Rough figures, taken from calculations and perturbed at random.

The short answer is that the approximate DFT (r2SCAN) metastable transition level above valence band (0/-1) for the complex formed by a F interstitial defect and a substitutional Sn impurity in Si is 0.4 eV.
System: the complex formed by a Si-on-N antisite and a Si-on-N antisite in beta-Si3N4; functional: approximate hybrid DFT (HSE06); metastable transition level above valence band (+1/0): about 0.41 eV.
Checked the approximate DFT (r2SCAN) metastable transition level above valence band (-1/-2) for the complex formed by a H interstitial defect and substitutional Ga on the Hf site in HfZrO4 (Pc, an ordered alloy) and got about 2.81 eV.
Here the metastable transition level above valence band (-1/-2) for the complex formed by substitutional N on the O site and substitutional Mg on the Ti site in anatase (TiO2) is given by approximate hybrid DFT (HSE06) as about 2.45 eV.
For reference, the approximate hybrid DFT (HSE06) metastable transition level above valence band (0/-1) for Lu on Hf's site next to Sc on Hf's site in monoclinic HfO2 (P21/c) is about 1.40 eV.
Here the metastable transition level above valence band (+2/+1) for Sr on Hf's site next to a vacancy of O in monoclinic HfO2 (P21/c) (remark: the host may rearrange around Sr_Hf–v_O(+2); a lower state of Sr_Hf–v_O(+2) may be missing) is given by approximate hybrid DFT (HSE06) as 1.11 eV.
For a system consisting of the complex formed by an O interstitial defect and a Si-on-N antisite in β-Si3N4 (P63/m) (remark: Si_N–O_i(+1) can rearrange into a lower defect; the host may rearrange around Si_N–O_i(+1); Si_N–O_i can rearrange into a lower defect), the approximate DFT (r2SCAN) metastable transition level above valence band (+2/+1) is about 0.6 eV.
Modelling the complex formed by substitutional Mg on the Ti site and substitutional Al on the Ti site in anatase TiO2 (remark: the host may rearrange around Al_Ti–Mg_Ti(0)) with approximate hybrid DFT (HSE06), one finds that the metastable transition level above valence band (0/-1) is about 1.89 eV.
For Sn on Ge's site next to interstitial H in diamond-cubic Ge (Fd-3m), approximate DFT (r2SCAN) gives the metastable transition level above valence band (0/-1) as 0.21 eV.
Method: approximate hybrid DFT (HSE06); property: metastable transition level above valence band (+2/+1); structure: the complex formed by substitutional Na on the Mg site and substitutional N on the O site in MgO; value: 1.1 eV.
Here the metastable transition level above valence band (+2/+1) for the complex formed by substitutional Mg on the Si site and substitutional B on the C site in 4H-SiC (remark: B_C–Mg_Si can rearrange into a lower defect) is given by approximate hybrid DFT (HSE06) as -0.04 eV.
With the approximate DFT (r2SCAN) functional, the metastable transition level above valence band (+1/0) for the complex formed by an O vacancy and an O vacancy in tetragonal SnO works out to -0.10 eV.
We report the approximate hybrid DFT (HSE06) metastable transition level above valence band (-1/-2) for the complex formed by an O vacancy and substitutional N on the O site in ferroelectric orthorhombic HfO2 (remark: a level of N_O–v_O may be missing) as 5.59 eV.
For a system consisting of the complex formed by an O vacancy and substitutional N on the O site in anatase (TiO2) (remark: a level of N_O–v_O may be missing), the approximate hybrid DFT (HSE06) metastable transition level above valence band (+5/+4) is about 2.05 eV.
For N on O's site in HfSiO4 (I41/amd), the metastable transition level above valence band (+3/+2) expected from approximate hybrid DFT (HSE06) is 0.61 eV.
The approximate hybrid DFT (HSE06) functional places the metastable transition level above valence band (0/-1) for Be on Ga's site next to Be on Ga's site in wurtzite GaN (P63mc) at 0.6 eV.
With exchange and correlation described by approximate DFT (r2SCAN), the metastable transition level above valence band (+2/+1) for substitutional S on the O site in β-Ga2O3 is about 1.18 eV.
Note on the complex formed by an O vacancy and substitutional N on the O site in bixbyite In2O3 (Ia-3) (remark: the host may rearrange around N_O–v_O(+6); N_O–v_O(+6) may not be converged): metastable transition level above valence band (+6/+5) with approximate hybrid DFT (HSE06) is 0.42 eV.
